Approximate values: calculated results with some random noise added.

Method: approximate r2SCAN+rVV10 with HSE06 band edges; property: electron barrier; structure: Fddd TiSi2(010) on Fm-3m LiCl(100) (remark: this method failed a lab check: a barrier's change between two metals on one substrate); value: 3.3 eV.
For an orthorhombic Pd3S(001) contact to rhombohedral CuRhO2(10-14) (remark: this method failed a lab check: a barrier's change between two metals on one substrate), we find the approximate r2SCAN+rVV10 with HSE06 band edges electron barrier to be about 1.29 eV.
In approximate r2SCAN with HSE06 band edges, the electron barrier associated with the InAs(001)/Fe interface (remark: this method failed a lab check: a barrier's change between two contacts on one III–V crystal; this method failed a lab check: a barrier's change between two nitrides or other such compounds on Si or Ge) is about -0.8 eV.
Density functional theory with approximate r2SCAN+rVV10 with HSE06 band edges puts the electron barrier for P4/mbm Hf3Si2(100) on Fd-3m La2Zr2O7(110) (remark: this method failed a lab check: a barrier's change between two metals on one substrate) at 1.8 eV.
Density functional theory with approximate r2SCAN+rVV10 with HSE06 band edges puts the electron barrier for a hexagonal NbN(10-10) contact to orthorhombic Sr2Ta2O7(010) (remark: this method failed a lab check: a barrier's change between two metals on one substrate) at about 1.3 eV.
